Machine-learning estimates, not calculations

| Compound | Symmetry | Case | Method | Remark | Result |
|---|---|---|---|---|---|
| aluminum nitride | - | complex formed by Al-site Be and Al-site Fe | estimated HSE06 | - | binding energy E_b for E_F at the VBM (positive means attraction) 0.14 eV |
| monoclinic ZrO2 | P21/c | C on O's site next to interstitial Cr | estimated HSE06 | shallow levels aren't counted | (+2/+1) thermodynamic transition level above the valence band edge 2.53 eV |
| zinc-blende CdTe | F-43m | interstitial Cl next to interstitial Fe | ML-HSE06 | - | binding energy E_b for Cl(i)[−1] + Fe(i)[+1] → (Cl(i)-Fe(i))[0] (positive means attraction) 0.59 eV |
| germanium | - | complex formed by a substitutional Mn atom and the Ni interstitial | ML-HSE06 | - | binding energy E_b for Mn(Ge)[−1] + Ni(i)[0] → (Mn(Ge)-Ni(i))[−1] (positive means attraction) 0.42 eV |
| alpha-Al2O3 | R-3c | Fe on Al's site next to Zr on Al's site | estimated HSE06 | shallow levels aren't counted | (+2/+1) thermodynamic transition level above the valence band edge 0.74 eV |
| bixbyite indium oxide | Ia-3, No. 206 | complex formed by O-site F and the Cu interstitial | ML-predicted HSE06 | shallow levels aren't counted | (+3/+2) thermodynamic transition level above the valence band edge 1.03 eV |
| HfZrO4 | Pc | Ta on Hf's site next to interstitial N, an ordered alloy | estimated HSE06 | - | binding energy E_b for Ta(Hf)[−2] + N(i)[−1] → (Ta(Hf)-N(i))[−3] (positive means attraction) 0.39 eV |
| tetragonal rutile tin dioxide | - | complex formed by Sn-site Si and the N interstitial | surrogate HSE06 | shallow levels aren't counted | (+1/0) thermodynamic transition level above the valence band edge 2.18 eV |
| silicon | - | complex formed by a substitutional Bi atom and the Co interstitial | ML-estimated HSE06 | shallow levels aren't counted | (+2/+1) thermodynamic transition level above the valence band edge 0.71 eV |
| CuAu-I ordered In0.5Ga0.5As | P-4m2, No. 115 | complex formed by As-site F and As-site Te, an ordered alloy | ML-predicted HSE06 | - | binding energy E_b for E_F at the VBM (positive means attraction) -0.35 eV |
| wurtzite GaN | P63mc | Sn on Ga's site next to interstitial vanadium (V, which isn't a vacancy) | estimated HSE06 | - | binding energy E_b for E_F at the VBM (positive means attraction) -1.45 eV |
| quartz (silica) | P3_221, No. 154 | complex formed by O-site Ga and O-site S | estimated HSE06 | shallow levels aren't counted | (+3/+2) thermodynamic transition level above the valence band edge 1.53 eV |